Estimates, from a fitted model

# ML-estimated Debye temperature [K]; ML-estimated thermal conductivity κ [W/(m K)]
Ni1 O4 Sr1 Y1: 435 2.71
LiCr₀.₁₃Mn₁.₈₇O₄ (space group Fd3̄m): 484 3.49
B3 Ir1 La1: 422 13.0
Be13 Co1: 1049 61
Ni1 Sb1 Ta1: 281 8.0
BaB4: 682 19.8
Nb2 Te3: 195 2.10
YCd2PGe: 280 2.89